1. LaDy3Cr4Cl18F6 (Fm-3m): ML-PBEsol+U frequency of the highest polar LO mode 501 cm⁻¹